- NaMnBr3 [R-3]: ML-DFT-HSE06 electronic part of the polarisability (α$_{el}$) 14 Å³ per formula unit
- triclinic Al$_3$CuSe$_5$ [P1]: ML-DFT-HSE06 electronic part of the polarisability (α$_{el}$) 31 Å³ per formula unit
- rhombohedral AsGa$_3$Se$_3$ [R3m]: ML-DFT-HSE06 electronic part of the polarisability (α$_{el}$) 28 Å³ per formula unit
- orthorhombic Al$_2$BaS$_2$Se$_2$ [Cccm]: ML-DFT-HSE06 electronic part of the polarisability (α$_{el}$) 24 Å³ per formula unit
- orthorhombic Cs$_2$GeMgO$_4$ [Cmc2$_1$]: ML-r²SCAN+U and HSE06 electronic part of the polarisability (α$_{el}$) 14 Å³ per formula unit
- trigonal Li$_7$O$_{12}$SbSi$_3$ [P3]: ML-DFT-HSE06 electronic part of the polarisability (α$_{el}$) 20 Å³ per formula unit
- orthorhombic Lu$_3$O$_6$Sc [Cmc2$_1$]: ML-DFT-HSE06 electronic part of the polarisability (α$_{el}$) 15 Å³ per formula unit
- SnW2O8 [P2/c]: ML-DFT-HSE06 electronic part of the polarisability (α$_{el}$) 16 Å³ per formula unit